La4NCl5(1 0 0) surface [C2/m] | ML-r2SCAN+D4 | surface energy per unit area 0.29 J/m²
Ca2CuMo4PbN7 [P4/mmm] | ML-HSE06 | estimated band gap 0.00 eV
InP(100) with a Pd overlayer | ML-r2SCAN | specific interface energy γ_i -1.88 J/m²
InAlP (In fraction 0.6875)/In0.3125Al0.6875As0.375P0.625 heterostructure (substrate: In0.125Ga0.875As(001)) | ML-HSE06 + SOC (remark: this method failed a lab check) | conduction band lineup (In0.3125Al0.6875As0.375P0.625 measured from In0.6875Al0.3125P) -0.15 eV
Fm-3m BaSe(100) on I4/mmm Na2HgO2(001), fit 3 | ML-r2SCAN+rVV10 with HSE06 band edges | valence band lineup (BaSe measured from Na2HgO2) 1.02 eV
Ir(111)/YOF(0001) (rhombohedral oxyfluoride structure) | ML-r2SCAN+rVV10 (remark: this method failed a lab check) | reversible work per unit area to separate the interface into two free surfaces 0.53 J/m²
Ca4La2Ge3Pd3 [P2/m] | ML-r2SCAN+rVV10 | G 27.0 GPa
δ-NbN(100)/orthorhombic PdS2(001) | ML-r2SCAN+rVV10 with HSE06 band edges (remark: this method failed a lab check) | barrier height Φ_Bn 0.28 eV
TaW2Cr [F-43m] | ML-r2SCAN | formation enthalpy 0.07 eV per atom
A15 wolfram, dilute Y impurity | ML-r2SCAN | heat of solution ΔH_sol from the pure element 2.91 eV
GaPSe2S2 [C2] | ML-r2SCAN+rVV10 | bulk elastic modulus 27.7 GPa
BaSb2 [Pnma] | ML-r2SCAN | average electron effective mass 0.34 m_e
Na2PbO2 (sodium plumbite) [Pbcn] | ML-r2SCAN+U and HSE06 | static ε_r 8.7
Nb5C6 [I41/amd], (116) surface | ML-r2SCAN | surface energy per unit area 1.61 J/m²
NbIr7 [Fm-3m], one iridium and one niobium atom with their lattice sites swapped, charge: 0 | ML-r2SCAN | ΔE for site exchange of a nearby atom pair 1.54 eV
W(110) on C-ended W2C(110) (ζ-Fe2N structure) | ML-r2SCAN+rVV10 (remark: this method failed a lab check) | reversible work per unit area to separate the interface into two free surfaces 4.55 J/m²
two-layer CoI2 slab | ML-r2SCAN+rVV10 (remark: this method failed a lab check) | energy per unit area required to separate the layers 0.217 J/m²
InAsP (P fraction 0.75)/In0.8125Al0.1875As0.875P0.125 heterostructure (substrate: ZnTe(001)) | ML-HSE06 + SOC (remark: this method failed a lab check) | conduction band lineup (In0.8125Al0.1875As0.875P0.125 measured from InAs0.25P0.75) -0.04 eV
CaPt4Cu [P-6m2], (0001) surface | ML-r2SCAN | surface energy per unit area 1.63 J/m²
PbNiS3 [Pnma] | ML-HSE06 | estimated band gap 0.57 eV
In(001)/1L-MoTe2 junction | ML-r2SCAN+rVV10 | unrelaxed work of separation W_sep 0.41 J/m²
CsYTe2O8 [Cmcm] | ML-r2SCAN | high-frequency dielectric constant ε_∞ (r2SCAN) 3.37
Pt(111)/1L-SnSe junction | ML-r2SCAN+rVV10 | unrelaxed work of separation W_sep 1.91 J/m²
As2Te [Pm] | ML-r2SCAN | G 15.0 GPa
Y5W4 [P-3m1] | ML-r2SCAN | formation enthalpy 0.17 eV per atom
InAs/In0.6875Ga0.3125As0.3125P0.6875 on In0.75Al0.25As(001) | ML-HSE06 + SOC (remark: this method failed a lab check) | valence band lineup (InAs measured from In0.6875Ga0.3125As0.3125P0.6875) 0.20 eV
Sr4Dy4AgLi2AuTe6Se6 [Pm] | ML-r2SCAN+rVV10 | average lattice thermal conductivity κ_L at 300 K without isotope scattering (Boltzmann transport equation, r2SCAN) 0.75 W/(m K)
amorphous Na33Se67 | ML-r2SCAN+rVV10 (remark: a learned potential made the glass) | formation energy E_f -0.38 eV per atom
two-layer TeIn2Se4 slab | ML-r2SCAN+rVV10 (remark: this method failed a lab check) | energy per unit area required to separate the layers 0.298 J/m²
Zr (zirconium) [P63/mmc], dilute La impurity | ML-r2SCAN | heat of solution ΔH_sol from the pure element 0.73 eV
Ir (iridium) [Fm-3m], dilute Mn impurity | ML-r2SCAN | heat of solution ΔH_sol from the pure element -0.92 eV
HfSi/a-ZrO2 stack | ML-r2SCAN (remark: a learned potential made the glass) | unrelaxed work of separation 2.73 J/m²